Estimates for ideal, clean interfaces

Crystal	Functional	Remark	W_sep [J/m^2]
Hf2N2S(0001) deposited on PtF4(010)	ML-estimated r2SCAN+rVV10	-	1.3
Fd-3m PrPt2(111) on P42/mnm SnO2(101)	ML-estimated r2SCAN+rVV10	this method failed a lab check: work of separation	3.7
HfN(100) deposited on NaInSe2(11-20)	ML-estimated r2SCAN+rVV10	this method failed a lab check: work of separation	1.4
CuS(0001) deposited on Pd3Sn(111)	ML-estimated r2SCAN+rVV10	-	1.7
P4/nmm HfSiS(001) on P63/mmc Be(10-11)	ML-estimated r2SCAN+rVV10	-	0.6
Al(111) coating on Ta3N5(011)	ML-estimated r2SCAN+rVV10	this method failed its lab check	1.3
Sr(111) on CeO2(111) (fluorite structure)	ML-estimated r2SCAN+rVV10	this method failed a lab check: a work of adhesion's change between two substrates	1.9
CrB4(100) deposited on Co2Si(100)	ML-estimated r2SCAN+rVV10	-	5.8
P6422 TaSi2(10-10) on Pm-3m ScF3(110)	ML-estimated r2SCAN+rVV10	this method failed a lab check: work of separation	1.1
Im-3m W(110) on P63/mmc Lu(10-11)	ML-estimated r2SCAN+rVV10	-	4
Sr2Ru3O10(10-1) deposited on orthorhombic SrZrO3(010)	ML-estimated r2SCAN+rVV10	this method failed a lab check: work of separation	1.8
SiTe2(0001) deposited on Ca3SiO(100)	ML-estimated r2SCAN+rVV10	this method failed a lab check: work of separation	1.3